Crystal  Symmetry  System  Method  Median free path (heat carriers) [nm]
CsPrSiS4  P42/m  at 300 K  ML-r²SCAN+rVV10  18.9
Zn2Ba2Sb2O  P6_3/mmc  at a temperature of 300 K  ML-r²SCAN  23.7
Mn2GeO4  Pnma  at 300 K  ML-r²SCAN+U  26.5
Ti3CuLa2Sr2O12  P4/mmm  at a temperature of 300 K  ML-r²SCAN  5.5
Ba6CoGePdS9  P1  at 300 K  ML-r²SCAN+rVV10  29.3
BaBeCl4  P21/m  at 300 K  ML-r²SCAN+rVV10  5.2
Zn2CdMgSe4  I-42m  at a temperature of 300 K  ML-r²SCAN  122
YBa5I6OF5  R3m  at a temperature of 300 K  ML-r²SCAN  14.6